ML-r²SCAN predicts that Sr2PdNi4Ge3 (P-4m2) has an elastic constant (C33) of 134 GPa.

ML-r²SCAN+rVV10 gives monoclinic DyInI<sub>3</sub>Br (Pc) an elastic constant (C33) of 22 GPa.

ML-r²SCAN predicts that trigonal FrZnIrF<sub>6</sub> (P-31c) has an elastic constant (C33) of 36 GPa.

ML-r²SCAN+rVV10 gives trigonal Pd<sub>3</sub>Sb<sub>2</sub>S<sub>8</sub> (P-3m1) an elastic constant (C33) of 39 GPa.

ML-r²SCAN predicts that triclinic RbAc(SO<sub>4</sub>)<sub>2</sub> (P-1) has an elastic constant (C33) of 75 GPa.

ML-r²SCAN predicts that orthorhombic La<sub>4</sub>GaSi<sub>3</sub> (Pmm2) has an elastic constant (C33) of 128 GPa.

ML-r²SCAN predicts that orthorhombic Os<sub>3</sub>Ir (Pmmn) has an elastic constant (C33) of 625 GPa.

ML-r²SCAN predicts that Ti2VGaC (P4/mmm) has an elastic constant (C33) of 363 GPa.

ML-r²SCAN gives tetragonal Ca<sub>2</sub>Sb<sub>4</sub>ZnGa<sub>3</sub> (P-4m2) an elastic constant (C33) of 80 GPa.

ML-r²SCAN gives TiAlZnNi4Au (P4/mmm) an elastic constant (C33) of 214 GPa.

ML-r²SCAN predicts that rhombohedral Pd<sub>3</sub>Al<sub>4</sub> (R-3m) has an elastic constant (C33) of 245 GPa.

ML-r²SCAN predicts that TiAlV4Ge2Mo8 (P-4m2) has an elastic constant (C33) of 373 GPa.

ML-r²SCAN gives tetragonal YPd<sub>2</sub>Zn<sub>4</sub> (I4/mmm) an elastic constant (C33) of 203 GPa.

ML-r²SCAN gives tetragonal Na<sub>3</sub>PdPt<sub>15</sub>Rh<sub>9</sub> (P4/mmm) an elastic constant (C33) of 243 GPa.

ML-r²SCAN predicts that orthorhombic EuAg<sub>2</sub> (Imma) has an elastic constant (C33) of 79 GPa.

ML-r²SCAN predicts that tetragonal Pt<sub>2</sub>As<sub>2</sub>O<sub>7</sub> (P4/n) has an elastic constant (C33) of 92 GPa.

ML-r²SCAN gives Zr6Bi2As (P-62m) an elastic constant (C33) of 160 GPa.

ML-r²SCAN predicts that Ba2RuO4 (I41/acd) has an elastic constant (C33) of 197 GPa.

ML-r²SCAN predicts that tetragonal Y<sub>2</sub>Au<sub>2</sub>Zn (P4/mbm) has an elastic constant (C33) of 105 GPa.

ML-r²SCAN+rVV10 predicts that triclinic K<sub>7</sub>Ge<sub>2</sub>B<sub>7</sub>Se<sub>22</sub>S (P-1) has an elastic constant (C33) of 36 GPa.

ML-r²SCAN predicts that VNi4Pd3 (I4/mmm) has an elastic constant (C33) of 252 GPa.

ML-r²SCAN gives tetragonal Ti<sub>4</sub>WGe<sub>5</sub>Sb<sub>5</sub> (I4mm) an elastic constant (C33) of 231 GPa.

ML-r²SCAN predicts that monoclinic CaBa<sub>6</sub>Si<sub>4</sub> (C2/m) has an elastic constant (C33) of 45 GPa.

ML-r²SCAN predicts that Zr2Ag19Pd2Pt (Fmm2) has an elastic constant (C33) of 167 GPa.

ML-r²SCAN predicts that orthorhombic Pt<sub>3</sub>SrBi<sub>2</sub> (Cmcm) has an elastic constant (C33) of 145 GPa.

ML-r²SCAN gives orthorhombic PdRu<sub>5</sub>In<sub>6</sub> (Cmmm) an elastic constant (C33) of 253 GPa.

ML-r²SCAN gives Y3FeZn2 (P4/mmm) an elastic constant (C33) of 91 GPa.

ML-r²SCAN+U gives monoclinic ZnBa<sub>4</sub>O<sub>5</sub> (C2/m) an elastic constant (C33) of 120 GPa.

ML-r²SCAN gives monoclinic Mg<sub>4</sub>Ta<sub>6</sub>GeC<sub>8</sub> (P2/m) an elastic constant (C33) of 254 GPa.

ML-r²SCAN gives orthorhombic SrSe<sub>2</sub>IrO<sub>8</sub> (Cmmm) an elastic constant (C33) of 195 GPa.

ML-r²SCAN gives Sc3Te4 (I4/mmm) an elastic constant (C33) of 115 GPa.

ML-r²SCAN predicts that tetragonal MgAl<sub>2</sub>GeN<sub>4</sub> (I-42m) has an elastic constant (C33) of 268 GPa.